Surrogate-model predictions

When interstitial O next to interstitial O in diamond-cubic Ge in Fd-3m is calculated with ML-HSE06, the pairing energy (neutral defects, > 0 is attractive) is 0.6 eV.
We ran ML-predicted HSE06 on a scandium–selenium defect pair (Sc_Hf–Se_O) in monoclinic hafnium oxide and found that its pairing energy (Sc_Hf¹⁻ + Se_O⁶⁺ -> (Sc_Hf-Se_O)⁵⁺, > 0 is attractive) is 2.07 eV.
We ran ML-estimated HSE06 on a nitrogen–iron defect pair (N_O–Feᵢ) in wurtzite beryllium oxide in P6₃mc and found that its pairing energy (neutral defects, > 0 is attractive) is 4.49 eV.
We ran surrogate HSE06 on a vacancy–copper defect pair (V_W–Cuᵢ) in 2H-tungsten disulfide and found that its pairing energy (V_W²⁻ + Cuᵢ¹⁺ -> (V_W-Cuᵢ)¹⁻, > 0 is attractive) is 1.91 eV.